Machine-learning estimates, not calculations

| compound | symmetry | system | functional | remark | result |
|---|---|---|---|---|---|
| zinc-blende GaAs | F-43m | As on Ga's site next to W on Ga's site | ML-predicted HSE06 hybrid DFT | shallow levels aren't counted | (0/-1) acceptor level above the valence band 1.28 eV |
| monoclinic HfO₂ | - | Re-Cu pair (Re_Hf–Cuᵢ) | ML-predicted HSE06 hybrid DFT | shallow levels aren't counted | (-2/-3) triple acceptor level above the valence band 5.41 eV |
| alpha-quartz SiO2 | P3221 | F on O's site next to Fe on Si's site | surrogate HSE06 hybrid DFT | shallow levels aren't counted | (+1/0) donor level above the valence band 0.8 eV |
| 4H-SiC | - | O-Se pair (O_C–Se_Si) | ML-predicted HSE06 hybrid DFT | shallow levels aren't counted | (+2/+1) double donor level above the valence band 2.09 eV |